Surrogate-model predictions

crystal  theory  remark  work of separation W_sep [J m⁻²]
Zn(0001) on La-ended La2SiO5(010) (X1 oxyorthosilicate structure)  surrogate r2SCAN+rVV10  this method failed a lab check: a work of adhesion's change between two substrates  0.8
GeO2(0001) (quartz type)–In(101) interface  surrogate r2SCAN+rVV10  this method failed a lab check: a work of adhesion's change between two substrates  0.4
WB(112) (I41/amd) on Pd13Te3(100) (Fd-3m)  surrogate r2SCAN+rVV10  -  3.7
TiB(210) (Pnma) on NbB2(10-11) (P6/mmm)  surrogate r2SCAN+rVV10  -  3.8
Fm-3m YH2(111) on Pm-3m TbHg(100)  surrogate r2SCAN+rVV10  -  1.8
MoSi2(101) (I4/mmm) on Nb(110) (Im-3m)  surrogate r2SCAN+rVV10  -  4.4
Pt2Ge(10-11) (P-62m) on Ni3C(10-14) (R-3c)  surrogate r2SCAN+rVV10  -  4
I41md TaP(103) on Fm-3m Ir2P(111)  surrogate r2SCAN+rVV10  -  3.2
PdS(101) (P42/m) on RbCl(110) (Fm-3m)  surrogate r2SCAN+rVV10  -  0.7
Im-3m Mo(111) on Pm-3m AuZn(110)  surrogate r2SCAN+rVV10  -  3.5
Pt(111) (Fm-3m) on Pd(110) (Fm-3m)  surrogate r2SCAN+rVV10  -  3.4
B6P(0001) (R-3m) on V2O5(001) (P21/m)  surrogate r2SCAN+rVV10  -  1.8
TaB(111) (Cmcm) on BaPd(010) (Cmcm)  surrogate r2SCAN+rVV10  -  1.5
NbN(10-11) (P-6m2) on AcOCl(001) (P4/nmm)  surrogate r2SCAN+rVV10  this method failed a lab check: work of separation  0.7
YSi2(11-20) (P6/mmm) on Pt2Si(100) (I4/mmm)  surrogate r2SCAN+rVV10  -  2.4
HfTe3(001) (P21/m) on Pr2O2Te(101) (I4/mmm)  surrogate r2SCAN+rVV10  this method failed a lab check: work of separation  0.6
Au(100) (Fm-3m) on BaTe2(100) (I4/mcm)  surrogate r2SCAN+rVV10  this method failed a lab check: work of separation  1.2
BaMg2Sb2(10-11) (P-3m1) on KBr(100) (Fm-3m)  surrogate r2SCAN+rVV10  -  0.4
aluminium diboride-type YB2(10−11)–Ce(001) interface  surrogate r2SCAN+rVV10  this method has passed no lab check, and failed one on pairs that react  2.5
ZrIr3(111) (Pm-3m) on Pt(100) (Fm-3m)  surrogate r2SCAN+rVV10  -  4.9
NiAl(111) (Pm-3m) on InP(111)B (F-43m)  surrogate r2SCAN+rVV10  this method failed a lab check: work of separation  2.7
LaTe(100) (Fm-3m) on KCl(100) (Fm-3m)  surrogate r2SCAN+rVV10  this method failed a lab check: work of separation  0.5
Ga2Se3(010) (Cc) on Zn3Mo2O9(001) (P21/m)  surrogate r2SCAN+rVV10  -  0.5
Nb3Si2(111) (P4/mbm) on MoO2(010) (P21/c)  surrogate r2SCAN+rVV10  -  2.7
Cu2SnTe3(101) (Imm2) on CaO2H2(0001) (P-3m1)  surrogate r2SCAN+rVV10  this method failed a lab check: work of separation  0.2
B-terminated CuAl2-type W2B(001)–RuAl(110) interface  surrogate r2SCAN+rVV10  this method has passed no lab check, and failed one on pairs that react  4.4
Ni3Ge(100) (Pm-3m) on Hf3Ge2(110) (P4/mbm)  surrogate r2SCAN+rVV10  -  5.2
RhTe(10-11) (P63/mmc) on Pr2O3(0001) (P-3m1)  surrogate r2SCAN+rVV10  this method failed a lab check: work of separation  1.1
Im-3m Cr(100) on R-3m CuGaO2(11-20)  surrogate r2SCAN+rVV10  this method failed a lab check: work of separation  2.2
Hf3AlN(001) (Cmcm) on NiSb(10-11) (P63/mmc)  surrogate r2SCAN+rVV10  -  3.2
Cu2SnTe3(010) (Imm2) on ZnCl2(100) (Pna21)  surrogate r2SCAN+rVV10  this method failed a lab check: work of separation  0.5
ThNi2(10-11) (P6/mmm) on Mo2C(111) (Pbcn)  surrogate r2SCAN+rVV10  -  3.7